Crystal  Space group  System  Theory  Remark  Result
Nd2(Cd3H2O6)3·6H2O  No. 155  -  ML-r2SCAN+rVV10  -  shear elastic modulus 28.7 GPa
Cu8Ga3Mg6Sc32  No. 12  (20-1) slab  ML-r2SCAN meta-GGA  -  specific surface energy 1.32 J/m2
cubic AgBr(100)/rhombohedral LaSb5O12(10-14) junction  -  -  ML-r2SCAN+rVV10  this method failed a lab check  work of separation W_sep 0.60 J/m2
Al9SrY2  No. 166  (01-18) slab  ML-DFT (PBEsol)  -  specific surface energy 1.08 J/m2
BTaO4  C2/c  interstitial B, in the growth that favours it most  ML-r2SCAN with HSE06 band edges  further charges may be stable  defect formation energy with E_F halfway between the VBM and CBM -0.25 eV
Ba6Cr2MgO16Sr3  No. 146  -  ML-r2SCAN meta-GGA  -  predicted electronic band gap 0.76 eV
amorphous Co63Zr21Bi16  -  -  ML-r2SCAN meta-GGA  a learned potential made the glass; the modulus is about 15% above a fully relaxed glass's  tensile modulus 91 GPa
β-AlGaO3/β-Al1.5Ga0.5O3 on β-Al0.5Ga1.5O3(−201)  -  -  an ML model of a dielectric-dependent hybrid with spin–orbit coupling  this method failed a lab check  VBO (first layer − the second layer) 0.19 eV
RhTe3  No. 58  (130) slab  ML-r2SCAN+rVV10  -  specific surface energy 0.62 J/m2
Mo2B/CdTe(001) Schottky junction  -  -  ML-r2SCAN with HSE06 band edges  this method failed a lab check  barrier height Φ_Bn 0.46 eV
β-In0.25Ga1.75O3/β-Al1.25In0.25Ga0.5O3 on β-Al0.75Ga1.25O3(001)  -  -  an ML model of a dielectric-dependent hybrid with spin–orbit coupling  this method failed a lab check  CBO (second layer − the first layer) 0.86 eV
Ba2SrTe7U  No. 44  (010) slab  ML-r2SCAN+rVV10  -  specific surface energy 0.41 J/m2